Surrogate-model predictions

[ML-predicted HSE06] monoclinic HfO2, V_O-N_i pair (remark: shallow levels aren't counted): location of ε(+4/+3) above the valence band edge = 1.29 eV